Machine-learning estimates, not calculations

## HfZrO4 (Pc), B on Hf's site next to Na on Hf's site, an ordered alloy
surrogate DFT-HSE06 results
binding energy (positive if they attract) (B_Hf(-1) + Na_Hf(-1) → B_Hf–Na_Hf(-2)): 1.32 eV

## diamond-cubic germanium, Lu hopping between interstitial positions, charge state +1
estimated DFT-HSE06 results
migration barrier: 1.67 eV

## monoclinic zirconium oxide (P2₁/c), In-W pair (In(Zr)–W(Zr))
ML-DFT-HSE06 results
binding energy (positive if they attract) (In_Zr(-1) + W_Zr(-1) → In_Zr–W_Zr(-2)): -0.11 eV

## low quartz (silicon(IV) oxide), Br-Ge pair (Br(O)–Ge(Si))
estimated DFT-HSE06 results
binding energy (positive if they attract) (Br_O(-1) + Ge_Si(0) → Br_O–Ge_Si(-1)): 1.27 eV

## bixbyite scandium(III) oxide, vacancy-Mn pair (V(O)–Mnᵢ)
ML-predicted DFT-HSE06 results
remark: shallow levels aren't counted
transition level above valence band (+3/+2): 2.98 eV

## TiC (Fm-3m), H migration by the vacancy mechanism, rock-salt, on Ti's site, paired with a vacancy of Ti
estimated DFT-r2SCAN results
migration barrier: 3.91 eV

## beta-trisilicon tetranitride, B-Sn pair (B(Si)–Sn(Si))
ML-DFT-HSE06 results
remark: shallow levels aren't counted
transition level above valence band (0/-1): 0.9 eV

## zinc blende ZnS, Co hopping between interstitial positions, charge state +3
ML-estimated DFT-r2SCAN results
migration barrier: 1.06 eV

## 2H-WS2 (P63/mmc), As on W's site next to Ge on W's site
ML-DFT-HSE06 results
remark: shallow levels aren't counted
transition level above valence band (0/-1): 0.18 eV

## zinc blende aluminium arsenide, Al-vacancy-assisted migration of Al-site Si, charge state -2
ML-estimated DFT-r2SCAN results
migration barrier: 2.33 eV

## Ga2O3 (C2/m), W migration by the interstitial mechanism, β-phase, charge +4
ML-predicted DFT-r2SCAN results
migration barrier: 1.49 eV

## 3C-carborundum (F4̄3m), S-Zn pair (S(C)–Zn(C))
surrogate DFT-HSE06 results
binding energy (positive if they attract) (S_C(+2) + Zn_C(-1) → S_C–Zn_C(+1)): 1.04 eV

## sinoite (disilicon dinitride oxide), Te-H pair (Te(N)–Hᵢ)
ML-DFT-HSE06 results
binding energy (positive if they attract) (between neutral defects): 3.87 eV

## bixbyite indium sesquioxide, Li-Mg pair (Li(In)–Mg(In))
surrogate DFT-HSE06 results
remark: shallow levels aren't counted
transition level above valence band (+1/0): 0.61 eV

## zinc blende gallium(III) antimonide, Ga-vacancy-assisted migration of Ga-site Cd, charge state +2
ML-DFT-HSE06 results
migration barrier: 1.62 eV

## alpha-gallium mononitride, Sb-vacancy pair (Sb(Ga)–V(Ga))
surrogate DFT-HSE06 results
binding energy (positive if they attract) (Sb_Ga(+2) + v_Ga(-3) → Sb_Ga–v_Ga(-1)): 2.85 eV